Estimated by a model fitted to DFT

Within surrogate HSE, a Mn_Hf-Ti_Zr pair in ordered Hf0.5Zr0.5O2 in Pc (an ordered alloy) is found to have a complex binding energy for Mn_Hf^{+2} + Ti_Zr^{+1} -> (Mn_Hf-Ti_Zr)^{+3} (positive means attraction) of 0.12 eV.
Within surrogate HSE, a Be_i-Li_i pair in zinc-blende GaAs is found to have a complex binding energy for Be_i^{0} + Li_i^{+1} -> (Be_i-Li_i)^{+1} (positive means attraction) of 0.35 eV.
Within ML-estimated HSE, C on Y's site next to Y on O's site in cubic Y2O3 in Ia-3 is found to have a complex binding energy for C_Y^{-3} + Y_O^{-1} -> (C_Y-Y_O)^{-4} (positive means attraction) of 4.3 eV.
Br migration by the interstitial mechanism in BAs in F-43m (zinc-blende, charge -1) was studied in estimated r²SCAN, where its migration barrier equals 1.53 eV.
Al on C's site next to interstitial Li in C in Fd-3m was studied in ML-HSE (remark: shallow levels aren't counted), where its (+1/0) donor level above the valence band equals 0.29 eV.
An As_Hf-S_O pair in monoclinic HfO2 in P2_1/c was studied in ML-predicted HSE, where its complex binding energy for Fermi level at the host's own trapped hole's level (positive means attraction) equals -0.88 eV.
A Pd_Si-O_i pair in diamond cubic Si in Fd-3m was studied in ML-estimated HSE, where its complex binding energy for EF at the VBM (positive means attraction) equals 0.31 eV.
Within estimated r²SCAN, Cu migration by the interstitial mechanism in SiC in F-43m (3C, charge +2) is found to have a migration barrier of 1.95 eV.
A La_Mg-Li_Mg pair in B1 MgO was studied in ML-predicted HSE (remark: shallow levels aren't counted), where its (+1/0) donor level above the valence band equals 0.1 eV.
Within ML-HSE, a Cl_Sb-Fe_i pair in zinc-blende GaSb (remark: shallow levels aren't counted) is found to have a (+1/0) donor level above the valence band of 0.33 eV.
Diffusion of interstitial Te in GeO2 in P3_121 (α-quartz, neutral charge state) was studied in ML-HSE, where its migration barrier equals 0.84 eV.
La migration by the interstitial mechanism in ZnSe in F-43m (zinc-blende, charge +3) was studied in ML-predicted r²SCAN, where its migration barrier equals 1.43 eV.
An Y_Zn-V_In pair in InGaZnO4 in P2/m (an ordered alloy) was studied in ML-HSE, where its complex binding energy for Y_Zn^{+1} + V_In^{-2} -> (Y_Zn-V_In)^{-1} (positive means attraction) equals 0.97 eV.
Within ML-HSE, a Be_Ga-In_Ga pair in 3C-GaP is found to have a complex binding energy for EF at the CBM (positive means attraction) of 0.05 eV.
A C_O-Lu_Ti pair in anatase TiO2 in I4_1/amd was studied in ML-predicted HSE (remark: shallow levels aren't counted), where its (+5/+3) transition level above the valence band equals 2.6 eV.
A F_O-Cr_i pair in cubic In2O3 was studied in ML-estimated HSE (remark: shallow levels aren't counted), where its (+2/+1) double donor level above the valence band equals 2.08 eV.
Within ML-HSE, Ca on Ga's site next to Hf on Ga's site in wurtzite GaN in P63mc is found to have a complex binding energy for EF at midgap (positive means attraction) of 0.57 eV.
Vacancy-assisted diffusion of substitutional Al on Ru sites in Ru in P6_3/mmc (hcp) was studied in ML-r²SCAN, where its migration barrier equals 2.12 eV.
Within surrogate HSE, a Re_Zr-Li_i pair in monoclinic ZrO2 (remark: shallow levels aren't counted) is found to have a (-1/-2) double acceptor level above the valence band of 5.13 eV.
Within surrogate HSE, a N_Te-V_Te pair in zinc-blende CdTe in F-43m (remark: shallow levels aren't counted) is found to have a (+1/-1) transition level below the conduction band of 0.18 eV.
Diffusion of interstitial Fe in ZnTe in F-43m (zinc-blende, 1+ charge state) was studied in ML-predicted HSE, where its migration barrier equals 0.45 eV.
Within ML-estimated HSE, a Mg_Ga-Ni_i pair in beta-Ga2O3 in C2/m (remark: shallow levels aren't counted) is found to have a (+2/+1) double donor level above the valence band of 0.12 eV.
A Be_B-Ti_B pair in hexagonal BN was studied in ML-estimated HSE (remark: shallow levels aren't counted), where its (0/-1) acceptor level above the valence band equals 3.96 eV.
Sn on Ge's site next to Zn on Ge's site in diamond-cubic Ge in Fd-3m was studied in ML-HSE, where its complex binding energy for Sn_Ge^{0} + Zn_Ge^{-2} + h⁺ -> (Sn_Ge-Zn_Ge)^{-1} (positive means attraction) equals 0.1 eV.
Ga on W's site next to Te on Se's site in 2H-WSe2 in P63/mmc was studied in surrogate HSE, where its complex binding energy for Ga_W^{-3} + Te_Se^{0} -> (Ga_W-Te_Se)^{-3} (positive means attraction) equals 0.01 eV.
Within ML-estimated HSE, an Ag_Zn-Cu_i pair in zinc-blende ZnS in F-43m is found to have a complex binding energy for neutral pair from neutral constituents (positive means attraction) of 3.25 eV.
Within ML-estimated HSE, an Al_Sn-Sc_Sn pair in alpha-SnO in P4/nmm (remark: shallow levels aren't counted) is found to have a (0/-1) acceptor level above the valence band of 0.56 eV.
A C_i-Li_i pair in corundum (Al2O3) was studied in ML-predicted HSE (remark: shallow levels aren't counted), where its (+1/0) donor level above the valence band equals 4.55 eV.
Within estimated HSE, a Ga_Al-N_Al pair in wurtzite AlN is found to have a complex binding energy for Ga_Al^{0} + N_Al^{-2} -> (Ga_Al-N_Al)^{-2} (positive means attraction) of 0.18 eV.
A La_W-O_S pair in 2H-WS2 was studied in ML-estimated HSE, where its complex binding energy for EF at the VBM (positive means attraction) equals 1.06 eV.
Within surrogate r²SCAN, vacancy-assisted diffusion of substitutional Ca on Ni sites in NiSi2 in Fm-3m (fluorite-type) is found to have a migration barrier of 2.91 eV.
N on O's site next to Si on La's site in hexagonal La2O3 in P-3m1 was studied in estimated HSE, where its complex binding energy for neutral pair from neutral constituents (positive means attraction) equals 3.03 eV.